Every entry in this file is a machine-learned estimate of what the listed functional would return, not a calculated or measured result. Some random noise has been added.

Density functional theory with ML-predicted r2SCAN+rVV10 puts the relaxed work of separation for TiN(001) on Ta3N5(110) (pseudobrookite structure) with 9.8 S atoms per square nanometre trapped beneath the film (remark: this method failed its lab check) at 1.0 J/m².
Evaluating the separation energy per unit area (after relaxation, impurity kept on the side that minimizes the energy) for the interface between Sb(0001) and S-ended Ti2SC(0001) (211 MAX structure) containing 14.1 atoms/nm² of Cl (remark: not checked against measurements) with ML-predicted r2SCAN gives 0.0 J/m².
The table lists the ML-predicted r2SCAN+rVV10 work of separation (relaxed separated slabs minus the joined interface, per unit area, with the impurity on its preferred side) for In(101) on ZrC(110) (rock salt structure) with 1.1e15 atoms/cm² of H trapped beneath the film (remark: this method has passed no lab check, and failed one on pairs that react) as 1.0 J/m².
Our ML-predicted r2SCAN+rVV10 estimate of the work of separation for Ni(111) on ZrO2(101) (tetragonal zirconia structure) with an amount of Cl equivalent to 0.56 ML between them (remark: this method failed a lab check: a work of adhesion's change between two substrates) is about 0.60 J/m².
At the ML-predicted r2SCAN level, the relaxed separation work for a layer of Ir(001) on a substrate of zircon-type ZrSiO4(100) with an amount of F equivalent to 3/4 ML sandwiched between them (remark: not checked against measurements) is about 0.8 J/m².
Note that the ML-predicted r2SCAN relaxed work of separation for the Bi(0001)/C49-type TiSi2(010) boundary decorated with 3/4 ML of Mg (remark: not checked against measurements) is 1.1 J/m².
Checked the ML-predicted r2SCAN relaxed separation work for Rh(111) on zabuyelite-type Li2CO3(001) with O at an areal density of 6.1 nm^-2 where the two meet (remark: not checked against measurements) and got 0.3 J/m².
We consider NiAl(110) deposited over O at 0.62 monolayer coverage on B-ended ZrB2(0001) (aluminium diboride structure) (remark: this method has passed no lab check, and failed one on pairs that react), for which the ML-predicted r2SCAN+rVV10 work of adhesion (energy per area to part the interface into relaxed surfaces, leaving the impurity where the energy is lower) is 1.16 J/m².
The table lists the ML-predicted r2SCAN relaxed film-substrate work of separation for thortveitite-type Y2Si2O7(110) coated with Pt3Sn(111), with C at 0.42 monolayer coverage at the boundary (remark: not checked against measurements) as 0.3 J/m2.
Note that the ML-predicted r2SCAN+rVV10 relaxed separation work (lower of the values for leaving the impurity on the film or on the substrate) for a film of In(101) on fluorite-type CeO2(111) with 1.11 ML of Al at the interface (remark: this method failed a lab check: a work of adhesion's change between two substrates) is 1.27 J/m².
In this work, the relaxed separation energy per unit area for the Pd(111)/wolframite-type ZnWO4(010) boundary decorated with Al at 0.15 monolayer coverage (remark: not checked against measurements) at the ML-predicted r2SCAN level is 1.0 J/m2.
The relaxed adhesion energy (work per area to split the interface, minimized over which surface keeps the impurity) obtained with ML-predicted r2SCAN for Bi(0001) on tungsten carbide-type TaN(10-10) with 7.9 atoms/nm² of S between them (remark: not checked against measurements) is 0.2 J/m².
